## amorphous Si38Ti29Ge21P12 oxide
ML-r2SCAN with HSE06's shift results
remark: a learned potential made the glass; this method failed a lab check
predicted optical band gap Eg from the Tauc plot: 4.68 eV

## amorphous SiO2/HfO2 with an oxide layer of 75% Sc and 25% Ge
ML-r2SCAN results
remark: a learned potential made the glass; this method failed a lab check; the HfO2 is largely crystalline
threshold voltage shift: -0.119 V

## a-HfO2–Al2O3–SiO2 (66.3 mol% HfO2, 22.7 mol% Al2O3, 11 mol% SiO2)
ML-r2SCAN+rVV10 results
remark: a learned potential made the glass
formation energy: -3.48 eV/atom

## I4/mmm Pt2Si(101) on P-43m Cu3TaSe4(100)
ML-r2SCAN+rVV10 results
remark: this method failed a lab check
W_sep: 0.99 J m-2

## MgZnO2 (space group P3m1), P substituting for O
an ML model of the study of a defect (r2SCAN, against HSE06's band edges) results
remark: further charges may be stable
defect formation energy (DFE) with EF at the center of the band gap, under defect-favoring growth conditions: 3.46 eV

## I41/amd YVO4(100) with a P2/c NiWO4(010) overlayer
ML-r2SCAN+rVV10 results
remark: this method failed a lab check
W_sep: 0.99 J m-2

## C15H10ClNO (space group P-1)
ML-r2SCAN+rVV10 results
predicted energy gap: 2.50 eV

## UCoGeH2 (space group P63/mmc), (11-20) slab
ML-r2SCAN results
workfunction: 3.76 eV

## V6InTe (space group Pm-3)
ML-r2SCAN results
predicted energy gap: 0.00 eV

## a-Si0.41La0.37Al0.22O1.22N0.32
ML-r2SCAN results
remark: a learned potential made the glass
formation energy: -2.87 eV/atom

## AgCa3Cu8O16 (space group P1)
ML-r2SCAN results
heat of formation: -1.16 eV/atom

## amorphous Zr53Si18Y16Ti13 oxide
ML-r2SCAN results
remark: a learned potential made the glass
static dielectric constant: 18.5

## Nb35V5NiIr32Ru7 (space group F-43m)
ML-r2SCAN results
heat of formation: -0.52 eV/atom

## Sc2MgPd3 (space group P-3m1), (0001) slab
an ML model of the study of adsorption in HSE06+D4 (starting from r2SCAN's structures) results
ΔE_ads(H2O) at the HSE06-D4 level: -0.90 eV

## Cu(001)–NaF(001) interface
ML-r2SCAN+rVV10 with HSE06 band edges results
ΦBn: 3.98 eV

## WOF3 (space group P21/c), (100) surface
ML-r2SCAN results
surface formation energy: 0.25 J m-2